None of the values below was calculated or measured; each is a machine-learned estimate of what the named method would yield. Some random noise has been added.

We consider a complex of substitutional As on the Hf site and Hf at an interstitial site at nearest-neighbour separation in HfO2 (P21/c), for which the ML-predicted HSE06 neutral-pair binding energy (positive when the pair is more stable than its separate neutral parts) is 3.9 eV.
Within ML-predicted r2SCAN, the interfacial segregation energy for the As-on-Si substitution at the interface of Ni3Sn4 on Si(111) (remark: an idealized interface) comes to -0.45 eV.
Modelling Ni at a site normally held by Ge as a nearest neighbour of the Na interstitial in germanium with ML-predicted HSE06, one finds that the pair binding energy (energy of the isolated neutral defects minus that of the neutral pair) is 1.2 eV.
Density functional theory with ML-predicted r2SCAN puts the segregation energy (final minus initial energy as the dopant leaves the semiconductor interior for the best interface site) for a single Zn interstitial located at the Si(111)/Ni3Sb boundary (remark: an idealized interface) at -2.39 eV.
The pair binding energy for Pd at a site normally held by Sc as a nearest neighbour of Sb occupying one Sc site in Sc2O3 (Ia-3) (remark: all defects neutral), according to ML-predicted HSE06, is 1.8 eV.
Here the relaxed film-substrate work of separation for Rh(001) on rutile-type IrO2(100) with 13.0 atoms of O per square nanometre between them (remark: this method has passed no lab check, and failed one on pairs that react) is given by ML-predicted r2SCAN+rVV10 as about 1.9 J/m².
